The ML-estimated phonon thermal conductivity of CaLaCu4BiP3 is 1.66 W/(m K) at ambient temperature. Per our discussion, Tb5O3 has an ML-estimated lattice thermal conductivity of 4.93 W/(m K).